Neural-network predictions for possibly hypothetical materials:

compound, space group, system, functional, remark, result
YPd2Ge, Pnma, -, ML-r2SCAN meta-GGA, -, bare plasma frequency ωpl 2.4 eV
Be4ScGe2, P42/mnm, -, ML-r2SCAN meta-GGA, -, formation energy per atom -0.2 eV per atom
Tl3AsO4, P63, (10-10) surface, ML-r2SCAN meta-GGA, -, ionization energy 5.5 eV
In impurity in Ni at T = 450 K, -, -, ML-r2SCAN meta-GGA, -, Gibbs energy of GB segregation -0.7 eV
ZrTi2Sb3, Pmc21, (101) surface, ML-r2SCAN meta-GGA, -, work function Φ 4.4 eV
AgBi₂Se₃Cl, P2₁/m, "S substituting for Cl, growth conditions most conducive to defect formation", ML-r2SCAN+rVV10 with HSE06 band edges, further charges may be stable, ΔHf (EF = E_VBM + Eg/2) 0.4 eV
CoO₂, Pbcn, -, ML-r2SCAN+U, -, predicted VBM–CBM gap 0.6 eV
GaP(100)/GeAsSe(001) interface, -, -, ML-r2SCAN+rVV10, this method failed a lab check, work of separation W_sep 0.5 J/m2
BaMgCrF₇, P2₁/c, -, ML-r2SCAN+U+rVV10 and HSE06, -, high-frequency relative permittivity 2.3
In₂Se₅, Cc, -, ML-HSE06 hybrid DFT, -, predicted VBM–CBM gap 1.9 eV
amorphous Fe58B42, -, -, ML-r2SCAN meta-GGA, a learned potential made the glass, mass density (ρ) 6.9 g/cm3
Yb₃Si₅ on ZnSe(110), -, -, ML-r2SCAN meta-GGA, -, interfacial energy -0.5 J/m2
Li₈Zn₂In₇Si₃, P6/mmm, "Zn–Si antisite pair, charge: 0", ML-r2SCAN meta-GGA, -, total energy change on exchanging the positions of two nearby atoms 0.0 eV
HfTi₂SnC₂Sb, P2/m, -, ML-HSE06 hybrid DFT, -, predicted VBM–CBM gap 0.0 eV
KNp(SO4)2, P-1, -, ML-HSE06 hybrid DFT, -, high-frequency relative permittivity 2.7
Mn, P4₁32, single silver impurity atom, ML-r2SCAN meta-GGA, -, E_sol relative to the pure solute element 0.5 eV
Rb₆IrO₁₁, Fdd2, -, ML-r2SCAN+rVV10, -, formation energy per atom -1.1 eV per atom
CuMg₂InS₄(010) surface, Cm, -, ML-r2SCAN meta-GGA, -, surface formation energy 0.6 J/m2
amorphous Hf₀.₆Dy₀.₄O₁.₅₄N₀.₁₇ on top of GaN, -, -, ML-r2SCAN with hybrid band edges, a learned potential made the glass; this method failed a lab check; 4f levels left out, "conduction band offset (CBO, Hf₀.₆Dy₀.₄O₁.₅₄N₀.₁₇ minus GaN) 1.6 eV"
In5Sn, C2/m, "neutral In vacancy, In-rich", ML-r2SCAN meta-GGA, -, defect formation enthalpy ΔHf 0.2 eV
Zn3MnO2(AlO3)2, C2/m, "(20-3) surface, from the bulk band edges", ML-r2SCAN+U, -, ionization energy 6.7 eV
ZrNi2Si2 on O-terminated diamond(111), -, -, ML-r2SCAN meta-GGA, -, interfacial energy -5.3 J/m2
CaSc₃Cr₄S₁₂(011) surface, P-1, -, ML-r2SCAN meta-GGA, -, surface formation energy 0.6 J/m2
CaSb2O6, P-31m, C on O's site, ML-HSE06 hybrid DFT, further charges may be stable, (1−/0) CTL above the VBM 4.0 eV